Surrogate-model predictions

1. 4H-SiC in P63mc, #186, I(Si)-Cu(C) complex: ML-estimated hybrid DFT (HSE06) (remark: shallow levels aren't counted) (0/+1) defect level above the top of the valence band 1.38 eV